ML-GW (G0W0@r2SCAN) predicts that Ca(O2)2 (calcium superoxide) [P2/m] has an estimated E_g of 3.0 eV.